Surrogate-model predictions

surrogate HSE06 gives the nearest-neighbour configuration of an extra Fe atom between lattice sites and substitutional W on the Hf site in monoclinic HfO2 (remark: shallow levels aren't counted) a thermodynamic 0/-1 level above the valence band of 4.66 eV.